{"formula": "glassy Ti0.54W0.25Al0.21Ox", "xc": "ML-r²SCAN+rVV10", "remark": "a learned potential made the glass", "density [g/cm³]": 4.58}
{"formula": "Cu(001) on Ta3N5(011) (pseudobrookite structure)", "xc": "ML-r²SCAN+rVV10 with HSE06 band edges", "electron barrier [eV]": 0.12}
{"formula": "CdHgTe2", "sg": "P-4m2, No. 115", "case": "point defect N_Te", "xc": "ML-r²SCAN+rVV10 with HSE06 band edges", "remark": "further charges may be stable", "transition level above valence band (0/-1) [eV]": 0.01}
{"formula": "Sc3MnRb3S8", "sg": "R-3m, No. 166", "xc": "ML-r²SCAN+rVV10", "bulk modulus [GPa]": 48.2}